Estimates for ideal, clean interfaces

compound & theory & remark & W_sep [J/m^2] \\
\hline
P63/mmc NiSb(10-10) on Fd-3m YIr2(110) & ML-predicted r2SCAN+rVV10 & - & 2.83 \\
V(110) on BeAl2O4(100) (olivine structure) & ML-predicted r2SCAN+rVV10 & this method failed a lab check: a work of adhesion's change between two substrates & 2.1 \\
film of GdTaO4(001) [P2/c] on TmN(100) [Fm-3m] & ML-predicted r2SCAN+rVV10 & - & 1.17 \\
film of PbF2(111) [Fm-3m] on KF(100) [Fm-3m] & ML-predicted r2SCAN+rVV10 & - & 0.43 \\
film of IrO2(100) [P42/mnm] on FeAl3Si2(100) [Pbcn] & ML-predicted r2SCAN+rVV10 & - & 4.95 \\
film of Pb(111) [Fm-3m] on CoGe(100) [C2/m] & ML-predicted r2SCAN+rVV10 & - & 1.59 \\
film of Te2SO7(110) [Pmn21] on BeAl2O4(100) [Pnma] & ML-predicted r2SCAN+rVV10 & - & 1.16 \\
film of HfMo2(110) [Fd-3m] on TiRu(111) [Pm-3m] & ML-predicted r2SCAN+rVV10 & - & 5.26 \\
film of MgSb2O6(001) [P42/mnm] on TiO2(100) [P42/mnm] & ML-predicted r2SCAN+rVV10 & - & 0.97 \\
Fm-3m DyH2(111) on F-43m YNiBi(110) & ML-predicted r2SCAN+rVV10 & this method failed a lab check: work of separation & 1.53 \\
Ir(111) coating on C-terminated Ti3AlC(111) (antiperovskite type) & ML-predicted r2SCAN+rVV10 & this method has passed no lab check, and failed one on pairs that react & 5.13 \\
I4/mmm TaNi2(001) on Fm-3m PbS(100) & ML-predicted r2SCAN+rVV10 & this method failed a lab check: work of separation & 2.18 \\
Na(110) coating on WSi2(110) (molybdenum disilicide type) & ML-predicted r2SCAN+rVV10 & this method has passed no lab check, and failed one on pairs that react & 1.37 \\
Sb(0001) coating on Li2O(110) (antifluorite type) & ML-predicted r2SCAN+rVV10 & this method failed a lab check: a work of adhesion's change between two substrates & 0.29 \\
Fm-3m MgO(100) on I4/mmm Ca4Bi2O(001) & ML-predicted r2SCAN+rVV10 & - & 0.47 \\
film of TiSe(10-10) [P63/mmc] on K2O(110) [Fm-3m] & ML-predicted r2SCAN+rVV10 & this method failed a lab check: work of separation & 0.42 \\
film of Cu3Ge(100) [Pmmn] on TaRu(110) [P4/mmm] & ML-predicted r2SCAN+rVV10 & - & 3.59 \\
film of TiRe(100) [Pm-3m] on OsSi(110) [P213] & ML-predicted r2SCAN+rVV10 & this method failed a lab check: work of separation & 5.4 \\
film of IrGe(011) [Pnma] on La4Ti3O12(10-14) [R-3] & ML-predicted r2SCAN+rVV10 & this method failed a lab check: work of separation & 1.03 \\
Zr(0001) coating on W-terminated WC(0001) (tungsten carbide type) & ML-predicted r2SCAN+rVV10 & this method has passed no lab check, and failed one on pairs that react & 4.53 \\
film of Mo(110) [Im-3m] on Ir4Si5(001) [P21/m] & ML-predicted r2SCAN+rVV10 & - & 4.11 \\
film of MoO2(100) [P21/c] on YbSi2(10-11) [P6/mmm] & ML-predicted r2SCAN+rVV10 & - & 1.51 \\
film of Co(100) [Fm-3m] on YbIn(110) [Pm-3m] & ML-predicted r2SCAN+rVV10 & - & 2.58 \\
film of ZnTe(111)A [F-43m] on CuPN2(100) [I-42d] & ML-predicted r2SCAN+rVV10 & - & 1.39 \\
film of CoAl(110) [Pm-3m] on CdSe(100) [F-43m] & ML-predicted r2SCAN+rVV10 & this method failed a lab check: work of separation & 1.84 \\
film of Mo3B2(201) [P4/mbm] on ZnSnAs2(110) [I-42d] & ML-predicted r2SCAN+rVV10 & this method failed a lab check: work of separation & 2.2 \\
film of Ba3SnO(111) [Pm-3m] on CaCd2P2(0001) [P-3m1] & ML-predicted r2SCAN+rVV10 & this method failed a lab check: work of separation & 1.39 \\
film of AgScO2(0001) [R-3m] on K2Te(111) [Fm-3m] & ML-predicted r2SCAN+rVV10 & - & 1.5 \\
film of Ge(100) [Fd-3m] on CoAsS(100) [Pca21] & ML-predicted r2SCAN+rVV10 & - & 1.73 \\
film of Na2S5(001) [Pnma] on InF3(10-14) [R-3c] & ML-predicted r2SCAN+rVV10 & - & 1.11 \\
I-42m NiSi3P4(102) on P2/c Lu2WO6(001) & ML-predicted r2SCAN+rVV10 & - & 1.78 \\
film of CrB4(100) [Pnnm] on BaTiO3(100) [Amm2] & ML-predicted r2SCAN+rVV10 & this method failed a lab check: work of separation & 3.06 \\